Crystal	Space group	Method	Linear spin-splitting coefficient of the conduction band [eV Å]
C$_8$H$_7$HgFSi$_6$	P$\bar{1}$, No. 2	ML-r²SCAN + SOC	0.0000